ML estimates for materials that may not exist (not first-principles results).

Formula	Symmetry	System	Method	Remark	Result
Ti4InSb7	I212121	(012) surface	ML-DFT (r2SCAN)	-	work function 4.42 eV
hexagonal NbSnTc	P63cm	-	ML-DFT (r2SCAN)	-	Drude plasma frequency 2.45 eV
BiInO3(100) (Pna21)/Ba3As14(001) (P21/c) heterostructure	-	-	ML-r²SCAN+rVV10 with HSE06 band edges	-	valence band discontinuity ΔE_v (positive if higher in BiInO3) -1.35 eV
triclinic WTmO4Cl	P-1	pair of O_Cl and Cl_O antisite defects, charge: 0	ML-DFT (r2SCAN)	-	swap energy ΔE_swap for two nearby atoms 3.13 eV
TiCu/BeTe(001)	-	-	ML-r²SCAN with HSE06 band edges	this method failed a lab check	barrier height Φ_Bn 1.62 eV
amorphous aluminum silicon oxynitride (Si/(Al+Si) = 0.34, N/(N+O) = 0.14)	-	-	ML-DFT (r2SCAN)	a learned potential made the glass	predicted bandgap with tail states 3.63 eV
tetragonal ZnNaPS4	I-42d	-	ML-r²SCAN+rVV10	-	lattice contribution to the thermal conductivity at room temperature (directional average, single isotope per element, r2SCAN + BTE) 1.09 W/(m·K)
triclinic Co3Be2La2SrSi2O14	P-1	-	ML-r²SCAN, quasi-harmonic to first order	-	direction-averaged linear expansion coefficient α_L(300 K) computed with the r2SCAN functional 8.0 ×10⁻⁶ K⁻¹